Predictions of a model fitted to DFT for known or invented materials

the a-HfO₂/Lu₃Ni interface, with 7 interfacial O atoms per nm² was studied in ML-r2SCAN meta-GGA (remark: a learned potential made the glass), where its unrelaxed work of separation equals 3.9 J/m².
Within ML-r2SCAN on a learned potential's paths, Ca vacancy diffusion in Ca₂Pt₂Ga (space group C2/c) (path: the easiest) is found to have a migration barrier of 0.9 eV.
the BaSnSeO₆ (11-20) surface (space group P312) (from the bulk band edges) was studied in ML-HSE06 hybrid DFT, where its ionization potential equals 8.5 eV.
amorphous Si64In22Ge14 oxide was studied in ML-r2SCAN+rVV10 (remark: a learned potential made the glass), where its Young's modulus equals 65 GPa.
Within ML-r2SCAN meta-GGA, V₃CrIr₄ (space group Cmmm) is found to have an estimated band gap of 0.0 eV.
An Al interstitial defect (Alᵢ) in La₃BiO₆ (space group R-3) was studied in an ML model of the study of a defect (r2SCAN, against HSE06's band edges) (remark: further charges may be stable), where its defect's formation energy in mid-gap, under the growth that favours it equals 4.1 eV.
Ti(0001) on KBr(001) (rock salt structure) was studied in ML-r2SCAN+rVV10 with HSE06 band edges, where its electron barrier equals 0.9 eV.
Within ML-r2SCAN with hybrid band edges, a-Pr₀.₅Si₀.₅O₁.₂₇N₀.₃₂/4H-SiC (remark: a learned potential made the glass; this method failed a lab check; 4f levels left out) is found to have an electron barrier of 1.3 eV.
the Ce₂MnSe₄ (210) surface (space group Pc) (from the bulk band edges) was studied in ML-HSE06 hybrid DFT, where its ionization potential equals 5.5 eV.
Within ML-HSE06 hybrid DFT, a substitutional Rb impurity at the Ba site (Rb_Ba) in Ba₂SnO₄ (space group I4/mmm) (remark: further charges may be stable) is found to have a transition level above valence band (0/-1) of 0.6 eV.
Within ML-HSE06 hybrid DFT, a substitutional C impurity at the N site (C_N) in Ca₂Mg₄Ga₃P₃N₁₂ (space group P2₁/m) (remark: further charges may be stable) is found to have a transition level above valence band (+1/0) of 0.3 eV.
amorphous Al₀.₅₅Hf₀.₃₄Nb₀.₁₁O₁.₇₈ was studied in ML-r2SCAN+rVV10 (remark: a learned potential made the glass), where its density equals 5.9 g/cm³.
a-Zr₀.₇Ta₀.₃O₂.₁₅/GaN was studied in ML-r2SCAN with hybrid band edges (remark: a learned potential made the glass; this method failed a lab check), where its electron barrier equals 1.3 eV.
NASICON LiTi₂(PO₄)₃ was studied in ML-r2SCAN meta-GGA, where its hole mass equals 2.0 m_e.
Rb₂FrHTe (space group P4/mmm) was studied in ML-r2SCAN+rVV10, where its estimated band gap equals 2.5 eV.
V₃Mo₂Rh₃ (space group Pmmm) was studied in ML-r2SCAN meta-GGA, where its resistivity at 300 K equals 23 μΩ cm.
Cmcm CaAg(010) on C2/m As2Te3(001) was studied in ML-r2SCAN+rVV10 (remark: this method failed a lab check), where its work of separation equals 1.6 J/m².
amorphous aluminum silicon lanthanum oxynitride (Si/(Al+Si+La) = 0.26, La/(Al+Si+La) = 0.09, N/(N+O) = 0.35) was studied in ML-HSE06 hybrid DFT (remark: a learned potential made the glass), where its estimated gap with tail states equals 4.1 eV.
Within ML-r2SCAN+rVV10, amorphous B42Ti30Al16Si12 oxide (remark: a learned potential made the glass) is found to have a Young's modulus of 67 GPa.
Be2SiO4 (space group Pmn21) was studied in ML-r2SCAN meta-GGA, where its mean lattice thermal conductivity with one isotope of each element at 300 K by the Boltzmann equation in r2SCAN equals 79 W/(m K).
Within ML-r2SCAN meta-GGA, Ba₂Ti₇O₁₆ (space group R-3) is found to have a static dielectric constant of 78.
NiY₂F₈ (space group C2/c) was studied in ML-r2SCAN+U, where its hole mass equals 22 m_e.
Within ML-r2SCAN with HSE06's shift, amorphous Ga20Se48Ge32 (remark: a learned potential made the glass; this method failed a lab check) is found to have an estimated Tauc gap of 1.1 eV.
Cl₂TlAs (space group I-42d) was studied in ML-r2SCAN+rVV10, where its mean electron effective mass equals 0.8 electron masses.